ML-r²SCAN+rVV10 with HSE06 band edges gives an Au(110) contact on hexagonal CdSe(11-20) (remark: this method failed a lab check) an electron barrier of 0.22 eV.
ML-r²SCAN+rVV10 with HSE06 band edges predicts that a Ta$_2$C(0001) contact on rhombohedral LaAlO$_3$(0001) (remark: this method failed a lab check) has an electron barrier of 1.16 eV.
ML-r²SCAN+rVV10 with HSE06 band edges predicts that a Cr$_2$AlC(10-10) contact on YScO$_3$(110) (remark: this method failed a lab check) has an electron barrier of 2.62 eV.
ML-r²SCAN+rVV10 with HSE06 band edges gives a ZrRu(110) contact on AgInTe$_2$(110) (remark: this method failed a lab check) an electron barrier of -0.15 eV.
ML-r²SCAN+rVV10 with HSE06 band edges gives a Re(10-10) contact on NaInSe$_2$(10-14) (remark: this method failed a lab check) an electron barrier of -0.01 eV.
ML-r²SCAN+rVV10 with HSE06 band edges predicts that an Al(100) contact on Tm$_2$O$_3$(110) (remark: this method failed a lab check; 4f levels left out) has an electron barrier of 1.28 eV.
ML-r²SCAN+rVV10 with HSE06 band edges gives a MnGa(110) contact on tetragonal GeO$_2$(100) (remark: this method failed a lab check) an electron barrier of 0.02 eV.
ML-r²SCAN+rVV10 with HSE06 band edges predicts that a Zr$_5$Ge$_3$(10-10) contact on Ca$_2$SiO$_4$(100) (remark: this method failed a lab check) has an electron barrier of 0.93 eV.
ML-r²SCAN+rVV10 with HSE06 band edges predicts that a LaBi(100) contact on BaSiF$_6$(11-20) (remark: this method failed a lab check) has an electron barrier of 3.13 eV.
ML-r²SCAN+rVV10 with HSE06 band edges gives a Ti$_2$GaN(0001) contact on CuBSe$_2$(110) (remark: this method failed a lab check) an electron barrier of 1.17 eV.
ML-r²SCAN+rVV10 with HSE06 band edges gives a RhSi(100) contact on SnTe(100) (remark: this method failed a lab check) an electron barrier of 0.37 eV.
ML-r²SCAN+rVV10 with HSE06 band edges predicts that Cmcm YGe(001) on P-4m2 Ga2AsP(100) [zincblende (110)] (remark: this method failed a lab check) has an electron barrier of 1.07 eV.
ML-r²SCAN+rVV10 with HSE06 band edges predicts that a MgAg(100) contact on GaGeTe(0001) (remark: this method failed a lab check) has an electron barrier of 0.27 eV.
ML-r²SCAN+rVV10 with HSE06 band edges gives an Au(110) contact on ScNiBi(110) (remark: this method failed a lab check) an electron barrier of 0.31 eV.
ML-r²SCAN+rVV10 with HSE06 band edges gives a Ta(110) contact on BaMoO$_4$(101) (remark: this method failed a lab check) an electron barrier of 0.45 eV.
ML-r²SCAN+rVV10 with HSE06 band edges gives a NbAs(101) contact on As$_2$Se$_3$(010) (remark: this method failed a lab check) an electron barrier of 1.16 eV.
ML-r²SCAN+rVV10 with HSE06 band edges gives a LaMg$_3$(110) contact on CeO$_2$(110) (remark: this method failed a lab check) an electron barrier of 0.67 eV.
ML-r²SCAN+rVV10 with HSE06 band edges predicts that a Ti$_3$Ge(100) contact on AlAs(110) (remark: this method failed a lab check) has an electron barrier of 0.73 eV.
ML-r²SCAN+rVV10 with HSE06 band edges gives an YNi$_2$(111) contact on AlGaAs$_2$(100) [zincblende (110)] (remark: this method failed a lab check) an electron barrier of 0.87 eV.
ML-r²SCAN+rVV10 with HSE06 band edges gives P63/mmc C(0001) on I4/mmm Nd2O2Te(102) (remark: this method failed a lab check; 4f levels left out) an electron barrier of 2.23 eV.
ML-r²SCAN+rVV10 with HSE06 band edges gives a TiN(100) contact on ScTaO$_4$(11-1), coincidence cell 2 (remark: this method failed a lab check) an electron barrier of 1.09 eV.
ML-r²SCAN+rVV10 with HSE06 band edges predicts that Cmcm CrB(010) on F-43m CdSe(110) (remark: this method failed a lab check) has an electron barrier of -0.23 eV.
ML-r²SCAN+rVV10 with HSE06 band edges gives Fm-3m YSb(100) on P212121 Ag2GeO3(001) (remark: this method failed a lab check) an electron barrier of -0.03 eV.
ML-r²SCAN+rVV10 with HSE06 band edges predicts that P63/mmc Ru(10-11) on P63mc BeO(10-10) (remark: this method failed a lab check) has an electron barrier of 5.23 eV.